* ZnTe/GaAs0.0625Sb0.9375 on GaSb(001): ML-HSE06+SOC (remark: this method failed a lab check) barrier height for electrons going from ZnTe to GaAs₀.₀₆₂₅Sb₀.₉₃₇₅ -0.71 eV